Formula  Functional  Remark  Hole barrier from the first layer into the second [eV]
AlAs1−xPx (x = 0.6875)/AlxGa1−xAs (x = 0.1875) heterojunction, coherently strained to (001)-oriented GaAs  ML-HSE06 with spin–orbit coupling  this method failed a lab check  -0.69
In0.3125Ga0.6875As0.6875P0.3125/In0.1875Al0.8125As0.75Sb0.25 heterojunction, coherently strained to (001)-oriented Al0.8125Ga0.1875As  ML-HSE06 with spin–orbit coupling  this method failed a lab check  -0.14
Si0.09375Ge0.90625/Al0.3125Ga0.6875As on GaAs(001)  ML-HSE06 with spin–orbit coupling  this method failed a lab check  0.71
GaAs1−xSbx (x = 0.625)/aluminum arsenide heterojunction, coherently strained to (001)-oriented GaAs0.9375P0.0625  ML-HSE06 with spin–orbit coupling  this method failed a lab check  1.43
aluminum phosphide/In0.1875Al0.0625Ga0.75As heterojunction, coherently strained to (110)-oriented Ge  ML-HSE06 with spin–orbit coupling  this method failed a lab check  -1.01
In0.4375Al0.5625As0.75Sb0.25/Hg0.125Zn0.5Cd0.375Se heterojunction, coherently strained to (001)-oriented InAs  ML-HSE06 with spin–orbit coupling  this method failed a lab check  0.63
AlxGa1−xN (x = 0.375)/Mg0.125Cd0.125Zn0.75O heterojunction, coherently strained to (0001)-oriented In0.1875Al0.8125N  ML-HSE06 with spin–orbit coupling  this method failed a lab check  -0.31
CdxMg1−xSe (x = 0.5)/In0.4375Al0.1875Ga0.375As0.4375Sb0.5625 heterojunction, coherently strained to (001)-oriented GaSb  ML-HSE06 with spin–orbit coupling  this method failed a lab check  -1.58
In0.8125Al0.125Ga0.0625As/InxAl1−xAs (x = 0.375) heterojunction, coherently strained to (001)-oriented GaAs0.5Sb0.5  ML-HSE06 with spin–orbit coupling  this method failed a lab check  0.31
Si1−xGex (x = 0.0625)/Si1−xGex (x = 0.875) heterojunction, coherently strained to (001)-oriented Si0.25Ge0.75  ML-HSE06 with spin–orbit coupling  this method failed a lab check  -0.49
Al0.875Ga0.125As0.625Sb0.375/indium phosphide heterojunction, coherently strained to (001)-oriented Al0.875Ga0.125Sb  ML-HSE06 with spin–orbit coupling  this method failed a lab check  0.31
InxAl1−xP (x = 0.125)/In0.1875Al0.625Ga0.1875P heterojunction, coherently strained to (001)-oriented GaP  ML-HSE06 with spin–orbit coupling  this method failed a lab check  -0.15
AlxGa1−xSb (x = 0.875)/AlxGa1−xSb (x = 0.625) heterojunction, coherently strained to (001)-oriented GaSb  ML-HSE06 with spin–orbit coupling  this method failed a lab check  -0.11
In0.5625Al0.4375As0.375Sb0.625/Al0.1875Ga0.8125Sb on InAs(001)  ML-HSE06 with spin–orbit coupling  this method failed a lab check  -0.23
InAs1−xSbx (x = 0.0625)/Al0.5Ga0.5As0.1875Sb0.8125 heterojunction, coherently strained to (001)-oriented GaSb  ML-HSE06 with spin–orbit coupling  this method failed a lab check  -0.25
InxGa1−xAs (x = 0.875)/aluminum phosphide heterojunction, coherently strained to (001)-oriented GaP  ML-HSE06 with spin–orbit coupling  this method failed a lab check  1.56